Surrogate-model predictions

| formula | functional | remark | work of separation [J/m2] |
|---|---|---|---|
| orthorhombic TaB(010) on tetragonal K2PdCl4(001) | estimated r2SCAN+rVV10 | this method failed a lab check: work of separation | 0.43 |
| cubic MgAl2O4(100) on orthorhombic AgCuS(010) | estimated r2SCAN+rVV10 | - | 1.43 |
| cubic LiTl(110) on cubic VIr3(110) | estimated r2SCAN+rVV10 | - | 3.17 |
| film of W(110) on TiSi-terminated Ti5Si3(0001) | estimated r2SCAN+rVV10 | this method has passed no lab check, and failed one on pairs that react | 4.67 |
| film of Cu(111) on Ta2Si(101) | estimated r2SCAN+rVV10 | this method has passed no lab check, and failed one on pairs that react | 3.47 |
| rhombohedral LiPb(10-11) on cubic BN(100) | estimated r2SCAN+rVV10 | this method failed a lab check: work of separation | 2.61 |
| monoclinic Ta6S(10-1) on orthorhombic YAlO3(001) | estimated r2SCAN+rVV10 | this method failed a lab check: work of separation | 2.25 |
| Cmcm LaRh(010) on P42/mnm TiO2(101) | estimated r2SCAN+rVV10 | this method failed a lab check: work of separation | 1.51 |
| hexagonal TiB2(10-11) on orthorhombic CaTi2O4(010) | estimated r2SCAN+rVV10 | - | 2.12 |
| tetragonal Ti5Se4(100) on trigonal NiTe2(0001) | estimated r2SCAN+rVV10 | - | 0.53 |
| hexagonal MoC(10-10) on cubic Ag(111) | estimated r2SCAN+rVV10 | - | 2.49 |
| film of CoAl(110) on IrO2(100) | estimated r2SCAN+rVV10 | this method has passed no lab check, and failed one on pairs that react | 3.65 |
| P213 PtAl(111) on Pnma SrGd2O4(100) | estimated r2SCAN+rVV10 | this method failed a lab check: work of separation | 1.22 |
| tetragonal CrO2(110) on monoclinic As2Se3(010) | estimated r2SCAN+rVV10 | this method failed a lab check: work of separation | 0.72 |
| Be(0001) on NbSi2(11−21) (C40 structure) | estimated r2SCAN+rVV10 | this method has passed no lab check, and failed one on pairs that react | 2.91 |
| trigonal IrGe4(10-11) on cubic NbC(100) | estimated r2SCAN+rVV10 | - | 1.8 |
| tetragonal Hf3Te2(001) on hexagonal WB2(0001) | estimated r2SCAN+rVV10 | - | 1.78 |
| orthorhombic Cs2Se3(010) on tetragonal BaTe3(001) | estimated r2SCAN+rVV10 | - | 0.27 |
| tetragonal Ta2B(001) on orthorhombic NdScO3(101) | estimated r2SCAN+rVV10 | this method failed a lab check: work of separation | 2.25 |
| P21/m HfTe3(001) on I-4 Zr3Te(100) | estimated r2SCAN+rVV10 | - | 2.08 |
| trigonal SiTe2(10-10) on tetragonal TeO2(110) | estimated r2SCAN+rVV10 | this method failed a lab check: work of separation | 0.28 |
| tetragonal WSi2(101) on trigonal Mg3Sb2(10-11) | estimated r2SCAN+rVV10 | this method failed a lab check: work of separation | 1.15 |
| Pnma Cr3C2(001) on Pm-3m Na3OCl(100) | estimated r2SCAN+rVV10 | this method failed a lab check: work of separation | 1.66 |
| hexagonal Co(10-11) on cubic LiI(100) | estimated r2SCAN+rVV10 | this method failed a lab check: work of separation | 0.64 |
| monoclinic HfS3(001) on monoclinic BiVO4(010) | estimated r2SCAN+rVV10 | - | 0.28 |
| cubic SrMg(100) on orthorhombic BaMgF4(010) | estimated r2SCAN+rVV10 | this method failed a lab check: work of separation | 0.62 |
| cubic PbS(110) on tetragonal PbTiO3(100) | estimated r2SCAN+rVV10 | - | 0.75 |
| cubic NdCd(110) on tetragonal BaWO4(112) | estimated r2SCAN+rVV10 | this method failed a lab check: work of separation | 0.91 |
| C2/m Pt3Si(11-1) on F-43m YPtSb(100) | estimated r2SCAN+rVV10 | this method failed a lab check: work of separation | 2.61 |
| Fm-3m LuN(100) on I4/mmm Sr3Ti2O7(001) | estimated r2SCAN+rVV10 | - | 0.83 |
| W(110) (Im-3m) on orthorhombic CaCl2(010) | estimated r2SCAN+rVV10 | this method failed a lab check: work of separation | 0.66 |
| monoclinic Nb2Se(001) on cubic Pb(111) | estimated r2SCAN+rVV10 | - | 0.8 |